tetragonal Ti$_2$Pd$_2$Cu$_2$InZn (space group P$\bar{4}$m2) by ML-r2SCAN → plasma energy 3.4 eV